Estimated by a model fitted to DFT

formula & functional & remark & work of interfacial separation [J m⁻²] \\
\hline
zinc tin arsenide (100) on top of barium stannate (100) & ML-predicted r²SCAN+rVV10 & - & 1.27 \\
cadmium tin arsenide (100) on top of tin selenide (010) (Cmcm) & ML-predicted r²SCAN+rVV10 & - & 0.27 \\
aluminum(100) on top of strontium pyroniobate (010) & ML-predicted r²SCAN+rVV10 & this method failed a lab check: work of separation & 0.76 \\
cobalt(II,III) oxide (100) on top of lithium chloride (100) & ML-predicted r²SCAN+rVV10 & - & 0.83 \\